Surrogate-model predictions

When a film of TiTe₂(0001) (P3̄m1) on WC(112̄0) (P6̄m2) is calculated with ML-estimated r2SCAN+rVV10, the interface separation energy is 1.2 J m⁻².

When a film of ThTe(110) (Pm3̄m) on SiGe(110) (F4̄3m) is calculated with ML-estimated r2SCAN+rVV10 (remark: this method failed a lab check: work of separation), the interface separation energy is 2.18 J m⁻².

When a film of HfMo₂(110) (Fd3̄m) on Mg(101̄0) (P6₃/mmc) is calculated with ML-estimated r2SCAN+rVV10, the interface separation energy is 2.73 J m⁻².

We ran ML-estimated r2SCAN+rVV10 on a film of HfGe₂(021) (Cmcm) on BiGaO₃(010) (Pcca) (remark: this method failed a lab check: work of separation) and found that its interface separation energy is 0.39 J m⁻².

We ran ML-estimated r2SCAN+rVV10 on P4/mmm MnPd(101) on Pm-3m Ti3InN(100) and found that its interface separation energy is 3.11 J m⁻².

When P-3m1 TiTe2(0001) on F-43m BN(110) is calculated with ML-estimated r2SCAN+rVV10 (remark: this method failed a lab check: work of separation), the interface separation energy is 0.29 J m⁻².

When Na(110) on NbN(110) (rock salt structure) is calculated with ML-estimated r2SCAN+rVV10 (remark: this method has passed no lab check, and failed one on pairs that react), the work of interfacial separation per unit area is 1.6 J m⁻².

We ran ML-estimated r2SCAN+rVV10 on a film of AcH₂(111) (Fm3̄m) on HoTl(111) (Pm3̄m) and found that its interface separation energy is 1.47 J m⁻².

When a film of ZrRu(110) (Pm3̄m) on HoMg(110) (Pm3̄m) is calculated with ML-estimated r2SCAN+rVV10, the interface separation energy is 3 J m⁻².

We ran ML-estimated r2SCAN+rVV10 on a film of WB(001) (I4₁/amd) on CaSc₂O₄(100) (Pnma) (remark: this method failed a lab check: work of separation) and found that its interface separation energy is 0.81 J m⁻².

When Pd(111) on YTaO4(−111) (M′-fergusonite structure) is calculated with ML-estimated r2SCAN+rVV10 (remark: this method failed a lab check: a work of adhesion's change between two substrates), the work of interfacial separation per unit area is 1.12 J m⁻².

We ran ML-estimated r2SCAN+rVV10 on Pm-3m PrCd(100) on Pnma SrHfO3(010) (remark: this method failed a lab check: work of separation) and found that its interface separation energy is 1.53 J m⁻².

When a film of Ti(0001) (P6₃/mmc) on ZnS(101̄0) (P6₃mc) is calculated with ML-estimated r2SCAN+rVV10 (remark: this method failed a lab check: work of separation), the interface separation energy is 2.26 J m⁻².

When a film of Ti₂GaC(0001) (P6₃/mmc) on Dy(0001) (P6₃/mmc) is calculated with ML-estimated r2SCAN+rVV10, the interface separation energy is 3.15 J m⁻².

When a film of Ba₃SnO(100) (Pm3̄m) on Pd₃Te₂(010) (Cmcm) is calculated with ML-estimated r2SCAN+rVV10, the interface separation energy is 1.77 J m⁻².

When Pm-3m TiRe(111) on R-3m KLaO2(0001) is calculated with ML-estimated r2SCAN+rVV10 (remark: this method failed a lab check: work of separation), the interface separation energy is 0.64 J m⁻².